Crystal; Method; Remark; Result
ZnₓCd₁₋ₓSe (x = 0.4375)/GaP₁₋ₓSbₓ (x = 0.3125) heterojunction on InP(001); ML-HSE06 + spin-orbit coupling; this method failed a lab check; valence band step from GaP₀.₆₈₇₅Sb₀.₃₁₂₅ to Zn₀.₄₃₇₅Cd₀.₅₆₂₅Se -1.1 eV
In₀.₂₅Ga₀.₇₅As₀.₇₅Sb₀.₂₅/AlP heterojunction on In₀.₈₇₅Al₀.₁₂₅As(001); ML-HSE06 + spin-orbit coupling; this method failed a lab check; valence band step from AlP to In₀.₂₅Ga₀.₇₅As₀.₇₅Sb₀.₂₅ 0.8 eV
Si₁₋ₓSnₓ (x = 0.0625)/Si₁₋ₓGeₓ (x = 0.15625) heterojunction on Si₀.₅₆₂₅Ge₀.₄₃₇₅(001); ML-HSE06 + spin-orbit coupling; this method failed a lab check; valence band step from Si₀.₈₄₃₇₅Ge₀.₁₅₆₂₅ to Si₀.₉₃₇₅Sn₀.₀₆₂₅ 0.0 eV
ZnS₁₋ₓSeₓ (x = 0.8125)/AlAs₀.₃₇₅P₀.₅₆₂₅Sb₀.₀₆₂₅ heterojunction on GaAs(001); ML-HSE06 + spin-orbit coupling; this method failed a lab check; valence band step from AlAs₀.₃₇₅P₀.₅₆₂₅Sb₀.₀₆₂₅ to ZnS₀.₁₈₇₅Se₀.₈₁₂₅ -0.5 eV
InₓGa₁₋ₓAs (x = 0.75)/GaSb heterojunction on Al₀.₇₅Ga₀.₂₅Sb(110); ML-HSE06 + spin-orbit coupling; this method failed a lab check; valence band step from GaSb to In₀.₇₅Ga₀.₂₅As -0.5 eV
HgₓCd₁₋ₓTe (x = 0.625)/HgₓMg₁₋ₓTe (x = 0.6875) heterojunction on CdSe₀.₃₁₂₅Te₀.₆₈₇₅(001); ML-HSE06 + spin-orbit coupling; this method failed a lab check; valence band step from Hg₀.₆₈₇₅Mg₀.₃₁₂₅Te to Hg₀.₆₂₅Cd₀.₃₇₅Te 0.2 eV
AlSb/In0.375Al0.1875Ga0.4375Sb on InP(001); ML-HSE06 + spin-orbit coupling; this method failed a lab check; valence band step from In₀.₃₇₅Al₀.₁₈₇₅Ga₀.₄₃₇₅Sb to AlSb -0.5 eV
InₓAl₁₋ₓP (x = 0.5625)/GaAs heterojunction on GaP(110); ML-HSE06 + spin-orbit coupling; this method failed a lab check; valence band step from GaAs to In₀.₅₆₂₅Al₀.₄₃₇₅P -0.7 eV
HgₓZn₁₋ₓS (x = 0.5)/InₓGa₁₋ₓP (x = 0.6875) heterojunction on MgSe(110); ML-HSE06 + spin-orbit coupling; this method failed a lab check; valence band step from In₀.₆₈₇₅Ga₀.₃₁₂₅P to Hg₀.₅Zn₀.₅S -0.5 eV
CdₓMg₁₋ₓSe (x = 0.875)/Zn₀.₃₇₅Mg₀.₆₂₅Se₀.₃₇₅Te₀.₆₂₅ heterojunction on InP(001); ML-HSE06 + spin-orbit coupling; this method failed a lab check; valence band step from Zn₀.₃₇₅Mg₀.₆₂₅Se₀.₃₇₅Te₀.₆₂₅ to Cd₀.₈₇₅Mg₀.₁₂₅Se -0.4 eV
ZnS₁₋ₓTeₓ (x = 0.9375)/MgS₁₋ₓTeₓ (x = 0.4375) heterojunction on InAs(001); ML-HSE06 + spin-orbit coupling; this method failed a lab check; valence band step from MgS₀.₅₆₂₅Te₀.₄₃₇₅ to ZnS₀.₀₆₂₅Te₀.₉₃₇₅ 0.9 eV
AlₓGa₁₋ₓSb (x = 0.9375)/Al₀.₆₂₅Ga₀.₃₇₅As₀.₀₆₂₅Sb₀.₉₃₇₅ heterojunction on Al₀.₀₆₂₅Ga₀.₉₃₇₅Sb(001); ML-HSE06 + spin-orbit coupling; this method failed a lab check; valence band step from Al₀.₆₂₅Ga₀.₃₇₅As₀.₀₆₂₅Sb₀.₉₃₇₅ to Al₀.₉₃₇₅Ga₀.₀₆₂₅Sb -0.1 eV
AlₓGa₁₋ₓP (x = 0.75)/GaP heterojunction on GaAs(001); ML-HSE06 + spin-orbit coupling; this method failed a lab check; valence band step from GaP to Al₀.₇₅Ga₀.₂₅P -0.5 eV
ZnS₀.₃₁₂₅Se₀.₁₈₇₅Te₀.₅/Al₀.₂₅Ga₀.₇₅P₀.₆₈₇₅Sb₀.₃₁₂₅ heterojunction on GaP(001); ML-HSE06 + spin-orbit coupling; this method failed a lab check; valence band step from Al₀.₂₅Ga₀.₇₅P₀.₆₈₇₅Sb₀.₃₁₂₅ to ZnS₀.₃₁₂₅Se₀.₁₈₇₅Te₀.₅ -0.5 eV
InₓAl₁₋ₓP (x = 0.9375)/InₓGa₁₋ₓP (x = 0.875) heterojunction on GaAs(001); ML-HSE06 + spin-orbit coupling; this method failed a lab check; valence band step from In₀.₈₇₅Ga₀.₁₂₅P to In₀.₉₃₇₅Al₀.₀₆₂₅P 0.0 eV
AlSb/HgₓCd₁₋ₓS (x = 0.1875) heterojunction on GaSb(001); ML-HSE06 + spin-orbit coupling; this method failed a lab check; valence band step from Hg₀.₁₈₇₅Cd₀.₈₁₂₅S to AlSb 1.3 eV
In₀.₁₈₇₅Al₀.₃₇₅Ga₀.₄₃₇₅As/AlₓGa₁₋ₓSb (x = 0.5625) heterojunction on In₀.₅₆₂₅Ga₀.₄₃₇₅As(001); ML-HSE06 + spin-orbit coupling; this method failed a lab check; valence band step from Al₀.₅₆₂₅Ga₀.₄₃₇₅Sb to In₀.₁₈₇₅Al₀.₃₇₅Ga₀.₄₃₇₅As -0.7 eV
AlₓGa₁₋ₓAs (x = 0.0625)/AlₓGa₁₋ₓAs (x = 0.625) heterojunction on GaAs(001); ML-HSE06 + spin-orbit coupling; this method failed a lab check; valence band step from Al₀.₆₂₅Ga₀.₃₇₅As to Al₀.₀₆₂₅Ga₀.₉₃₇₅As 0.3 eV
Si₁₋ₓGeₓ (x = 0.71875)/Ge₁₋ₓSnₓ (x = 0.03125) heterojunction on Si₀.₂₅Ge₀.₇₅(001); ML-HSE06 + spin-orbit coupling; this method failed a lab check; valence band step from Ge₀.₉₆₈₇₅Sn₀.₀₃₁₂₅ to Si₀.₂₈₁₂₅Ge₀.₇₁₈₇₅ -0.4 eV
InₓGa₁₋ₓN (x = 0.0625)/InₓGa₁₋ₓN (x = 0.375) heterojunction on AlN(0001); ML-HSE06 + spin-orbit coupling; this method failed a lab check; valence band step from In₀.₃₇₅Ga₀.₆₂₅N to In₀.₀₆₂₅Ga₀.₉₃₇₅N -0.4 eV
InAs/Hg₀.₄₃₇₅Zn₀.₅₆₂₅S₀.₁₂₅Te₀.₈₇₅ heterojunction on Zn₀.₅₆₂₅Mg₀.₄₃₇₅Te(001); ML-HSE06 + spin-orbit coupling; this method failed a lab check; valence band step from Hg₀.₄₃₇₅Zn₀.₅₆₂₅S₀.₁₂₅Te₀.₈₇₅ to InAs 0.0 eV
Hg₀.₁₈₇₅Zn₀.₈₁₂₅S₀.₁₂₅Te₀.₈₇₅/Ge heterojunction on Si₀.₄₀₆₂₅Ge₀.₅₉₃₇₅(001); ML-HSE06 + spin-orbit coupling; this method failed a lab check; valence band step from Ge to Hg₀.₁₈₇₅Zn₀.₈₁₂₅S₀.₁₂₅Te₀.₈₇₅ -0.2 eV
GaSb/In₀.₈₇₅Ga₀.₁₂₅As₀.₆₈₇₅P₀.₃₁₂₅ heterojunction on InAs(001); ML-HSE06 + spin-orbit coupling; this method failed a lab check; valence band step from In₀.₈₇₅Ga₀.₁₂₅As₀.₆₈₇₅P₀.₃₁₂₅ to GaSb 0.6 eV
Al₀.₁₈₇₅Ga₀.₈₁₂₅As₀.₃₇₅Sb₀.₆₂₅/GaAs₁₋ₓSbₓ (x = 0.8125) heterojunction on GaSb(001); ML-HSE06 + spin-orbit coupling; this method failed a lab check; valence band step from GaAs₀.₁₈₇₅Sb₀.₈₁₂₅ to Al₀.₁₈₇₅Ga₀.₈₁₂₅As₀.₃₇₅Sb₀.₆₂₅ -0.1 eV
InₓAl₁₋ₓAs (x = 0.75)/InₓAl₁₋ₓSb (x = 0.1875) heterojunction on InP₀.₅₆₂₅Sb₀.₄₃₇₅(110); ML-HSE06 + spin-orbit coupling; this method failed a lab check; valence band step from In₀.₁₈₇₅Al₀.₈₁₂₅Sb to In₀.₇₅Al₀.₂₅As -0.3 eV
InₓGa₁₋ₓAs (x = 0.25)/Si₁₋ₓGeₓ (x = 0.96875) heterojunction on Si(001); ML-HSE06 + spin-orbit coupling; this method failed a lab check; valence band step from Si₀.₀₃₁₂₅Ge₀.₉₆₈₇₅ to In₀.₂₅Ga₀.₇₅As -0.4 eV
ZnSe/Si₁₋ₓGeₓ (x = 0.40625) heterojunction on Si₀.₂₅Ge₀.₇₅(001); ML-HSE06 + spin-orbit coupling; this method failed a lab check; valence band step from Si₀.₅₉₃₇₅Ge₀.₄₀₆₂₅ to ZnSe -1.0 eV
In₀.₁₂₅Ga₀.₈₇₅As₀.₂₅Sb₀.₇₅/In₀.₁₈₇₅Ga₀.₈₁₂₅As₀.₅₆₂₅Sb₀.₄₃₇₅ heterojunction on InP(001); ML-HSE06 + spin-orbit coupling; this method failed a lab check; valence band step from In₀.₁₈₇₅Ga₀.₈₁₂₅As₀.₅₆₂₅Sb₀.₄₃₇₅ to In₀.₁₂₅Ga₀.₈₇₅As₀.₂₅Sb₀.₇₅ 0.3 eV
In₀.₅₆₂₅Al₀.₁₈₇₅Ga₀.₂₅As/In₀.₇₅Al₀.₂₅As₀.₆₂₅P₀.₃₇₅ heterojunction on InP(110); ML-HSE06 + spin-orbit coupling; this method failed a lab check; valence band step from In₀.₇₅Al₀.₂₅As₀.₆₂₅P₀.₃₇₅ to In₀.₅₆₂₅Al₀.₁₈₇₅Ga₀.₂₅As 0.2 eV
HgₓCd₁₋ₓTe (x = 0.5)/MgSe₁₋ₓTeₓ (x = 0.75) heterojunction on Hg₀.₃₁₂₅Mg₀.₆₈₇₅Te(001); ML-HSE06 + spin-orbit coupling; this method failed a lab check; valence band step from MgSe₀.₂₅Te₀.₇₅ to Hg₀.₅Cd₀.₅Te 1.0 eV
GaAs₁₋ₓSbₓ (x = 0.8125)/In₀.₅Al₀.₄₃₇₅Ga₀.₀₆₂₅As₀.₈₇₅Sb₀.₁₂₅ heterojunction on InP(001); ML-HSE06 + spin-orbit coupling; this method failed a lab check; valence band step from In₀.₅Al₀.₄₃₇₅Ga₀.₀₆₂₅As₀.₈₇₅Sb₀.₁₂₅ to GaAs₀.₁₈₇₅Sb₀.₈₁₂₅ 0.7 eV
In0.125Al0.375Ga0.5As/AlSb on InP(001); ML-HSE06 + spin-orbit coupling; this method failed a lab check; valence band step from AlSb to In₀.₁₂₅Al₀.₃₇₅Ga₀.₅As -0.5 eV